| crystal | theory | remark | formation energy [eV/atom] |
|---|---|---|---|
| 95.8SiO₂–2.1Ta₂O₅–2.1La₂O₃ glass (mol%) | ML-r2SCAN | a learned potential made the glass | -2.96 |
| amorphous Sb oxynitride with 12% N | ML-r2SCAN | a learned potential made the glass | -1.50 |
| amorphous (SiO2)0.913(Al2O3)0.087 | ML-r2SCAN | a learned potential made the glass | -2.93 |
| amorphous Ga13Si5As44Te38 (at.%) | ML-r²SCAN+D3 | a learned potential made the glass | -0.02 |